A fitted model's guesses for real and hypothetical materials (not calculations)

When 1L-MoTe2 supported on Pd(111) is calculated with ML-r²SCAN+rVV10, the unrelaxed work of separation W_sep is 1.59 J m-2. When 1L-PdS2 supported on RhTe2 is calculated with ML-r²SCAN+rVV10, the unrelaxed work of separation W_sep is 0.32 J m-2. We ran ML-r²SCAN+rVV10 on 1L-Bi2Te3 supported on Re(10-10) and found that its unrelaxed work of separation W_sep is 3.25 J m-2. When 1L-WS2 supported on TiN(100) is calculated with ML-r²SCAN+rVV10, the unrelaxed work of separation W_sep is 0.66 J m-2.